Rough figures, taken from calculations and perturbed at random.

Method: approximate r2SCAN meta-GGA; property: formation energy of a vacancy; structure: Mo migration by the vacancy mechanism in Ni (Fm-3m, fcc, on Ni's site, paired with a vacancy of Ni); value: 1.63 eV.
In the approximate HSE06 hybrid DFT description of Cd_{Ga}–Ca_{Ga} in GaN (gallium mononitride), the E_bind for neutral pair from neutral constituents (positive means attraction) is -0.1 eV.
What does approximate r2SCAN+rVV10 give for the ideal work of separation of I4/mmm Sr3Ti2O7(001) on P-4m2 Si3Ge(110) [diamond structure (100)]? about 1.58 J m⁻².
According to approximate r2SCAN meta-GGA, the E_m (3D, upper bound) for Si_{i} diffusion in ordered ferroelectric Hf0.5Zr0.5O2 (q=+4) equals 3.3 eV.
Turning to the AlSb0.625As0.375/Ga0.4375In0.5625As heterojunction grown on InP(001), the approximate HSE06 with spin–orbit coupling valence band offset ΔE_v (positive if lower in the second layer) amounts to about 0.12 eV.
The approximate HSE06 hybrid DFT (0/−) acceptor level below the conduction band for Ta_{Hf}–La_{Hf} in monoclinic hafnium(IV) oxide is about 1.5 eV.
System: the Br interstitial at the interface between the Si layer and the underlying Si0.75Ge0.25(001) (areal density 1.66 × 10¹⁴ cm⁻²) (remark: the alloy is an ordered stand-in); functional: approximate HSE06 hybrid DFT; ΔE_seg (Si0.75Ge0.25 bulk → interface): about -0.06 eV.
